Surrogate-model predictions

Crystal, Functional, Remark, Work of separation [J/m²]
cubic TmAu(100)/trigonal SrZn2P2(0001), ML-estimated r2SCAN+rVV10, this method failed a lab check: work of separation, 2.12
cubic Cu3Au(110)/hexagonal NdGa2(0001), ML-estimated r2SCAN+rVV10, -, 2.96
orthorhombic germanium selenide (100)/rhombohedral magnesium cyanamide (11-20), ML-estimated r2SCAN+rVV10, -, 0.38
CuZn(110) on YB6(111) (calcium hexaboride structure), ML-estimated r2SCAN+rVV10, "this method has passed no lab check, and failed one on pairs that react", 1.76
antimony(0001) on lithium fluoride (110) (rock salt structure), ML-estimated r2SCAN+rVV10, this method failed a lab check: a work of adhesion's change between two substrates, 0.23
hexagonal ZrNi3(0001)/CsCl-type NdZn(110), ML-estimated r2SCAN+rVV10, -, 2.92
tetragonal Nb5Se4(100)/cubic rubidium iodide (100), ML-estimated r2SCAN+rVV10, this method failed a lab check: work of separation, 0.17
P6/mmm SrPd5(10-10) on P-3m1 HfTe2(0001), ML-estimated r2SCAN+rVV10, -, 1.3
fluorite-type nickel disilicide (111)/orthorhombic YGe(010), ML-estimated r2SCAN+rVV10, -, 2.07
tetragonal Ta2Se(001)/cubic Nb3Pt(100), ML-estimated r2SCAN+rVV10, -, 1.76
hexagonal niobium nitride (10-12)/4H-CdBr2(0001) [4H polytype], ML-estimated r2SCAN+rVV10, this method failed a lab check: work of separation, 1.04
P63/mmc Ti2AlN(10-10) on I-42m V3S(110), ML-estimated r2SCAN+rVV10, -, 1.88